Surrogate-model predictions for real and hypothetical materials.

| Compound | Functional | Interface energy [J/m²] |
|---|---|---|
| Ti3AlC2 contact on Si(001), with As segregation | ML-r2SCAN | -0.51 |